Surrogate-model predictions

Si-I, complex formed by an Al substitutional and vanadium in an interstitial position by ML-estimated DFT-HSE06 (remark: shallow levels aren't counted) => transition level ε(+/0) measured down from the CBM 0.26 eV
zinc-blende ZnS (space group No. 216), complex formed by Zn-site Ni and Zn-site Sn by estimated DFT-HSE06 (remark: shallow levels aren't counted) => transition level ε(2+/+) measured down from the CBM 1.79 eV
4H-SiC (space group P63mc), S on C's site next to Zn on Si's site by surrogate DFT-HSE06 (remark: shallow levels aren't counted) => transition level ε(+/0) measured down from the CBM 3 eV
rutile SnO2 (space group P42/mnm), B on Sn's site next to Sn on O's site by ML-DFT-HSE06 (remark: shallow levels aren't counted) => transition level ε(3+/+) measured down from the CBM 0.83 eV
wurtzite AlN (space group P63mc), Mn on Al's site next to P on N's site by surrogate DFT-HSE06 (remark: shallow levels aren't counted) => transition level ε(0/−) measured down from the CBM 2.74 eV
beta-Ga2O3 (space group C2/m), interstitial K next to interstitial O by ML-estimated DFT-HSE06 (remark: shallow levels aren't counted) => transition level ε(2+/+) measured down from the CBM 3.19 eV
sinoite (Si2N2O), complex formed by Si-site Nb and Na in an interstitial position by surrogate DFT-HSE06 (remark: shallow levels aren't counted) => transition level ε(0/2−) measured down from the CBM 0.68 eV
cubic Y2O3 (space group Ia-3), Se on O's site next to interstitial C by estimated DFT-HSE06 (remark: shallow levels aren't counted) => transition level ε(2+/+) measured down from the CBM 2.85 eV
corundum (Al2O3), complex formed by Al-site Li and Al-site Sc by ML-DFT-HSE06 (remark: shallow levels aren't counted) => transition level ε(+/0) measured down from the CBM 7.38 eV
h-BN (space group No. 194), complex formed by B-site Ge and antisite N on the B sublattice by ML-estimated DFT-HSE06 (remark: shallow levels aren't counted) => transition level ε(0/−) measured down from the CBM 2.06 eV
alpha-quartz GeO2, complex formed by Ge-site Be and F in an interstitial position by estimated DFT-HSE06 (remark: shallow levels aren't counted) => transition level ε(+/0) measured down from the CBM 4.22 eV
alpha-quartz SiO2 (space group P3221), Mg on Si's site next to Nb on Si's site by ML-estimated DFT-HSE06 (remark: shallow levels aren't counted) => transition level ε(+/0) measured down from the CBM 5.8 eV
bixbyite Sc2O3, complex formed by Sc-site Al and vanadium in an interstitial position by ML-predicted DFT-HSE06 (remark: shallow levels aren't counted) => transition level ε(3+/2+) measured down from the CBM 3.19 eV
beta-Si3N4, complex formed by N-site I and N-site O by ML-estimated DFT-HSE06 (remark: shallow levels aren't counted) => transition level ε(−/3−) measured down from the CBM 0.62 eV
rutile TiO2, complex formed by O-site N and Ti-site Zn by estimated DFT-HSE06 (remark: shallow levels aren't counted) => transition level ε(3+/2+) measured down from the CBM 1.69 eV
CuAu-I ordered In0.5Ga0.5As, complex formed by Ga-site W and a vacancy on the Ga sublattice, ordered alloy phase by estimated DFT-HSE06 (remark: shallow levels aren't counted) => transition level ε(+/0) measured down from the CBM 0.57 eV
cubic MgO (space group No. 225), complex formed by Mg-site Ge and Mg-site Hf by ML-predicted DFT-HSE06 (remark: shallow levels aren't counted) => transition level ε(+/0) measured down from the CBM 1.43 eV
wurtzite GaN, complex formed by Ga-site As and Ga-site Mn by ML-predicted DFT-HSE06 (remark: shallow levels aren't counted) => transition level ε(0/−) measured down from the CBM 0.25 eV
zinc-blende ZnSe (space group No. 216), complex formed by Zn-site Ca and Zn-site Ti by ML-DFT-HSE06 (remark: shallow levels aren't counted) => transition level ε(2+/+) measured down from the CBM 1.4 eV
m-HfO2, complex formed by Hf-site Sc and O-site Te by surrogate DFT-HSE06 (remark: shallow levels aren't counted) => transition level ε(−/3−) measured down from the CBM 0.04 eV
α-Ge, complex formed by a P substitutional and Li in an interstitial position by estimated DFT-HSE06 (remark: shallow levels aren't counted) => transition level ε(2+/0) measured down from the CBM 0.2 eV
hexagonal La2O3 (space group No. 164), complex formed by La-site C and O-site Se by ML-predicted DFT-HSE06 (remark: shallow levels aren't counted) => transition level ε(+/−) measured down from the CBM 1.29 eV
rhombohedral perovskite LaAlO3, complex formed by La-site B and Al-site Ti by ML-DFT-HSE06 (remark: shallow levels aren't counted) => transition level ε(2+/+) measured down from the CBM 4.96 eV
tetragonal HfSiO4 (space group No. 141), complex formed by Si-site La and Si-site P by ML-DFT-HSE06 (remark: shallow levels aren't counted) => transition level ε(3+/2+) measured down from the CBM 7.15 eV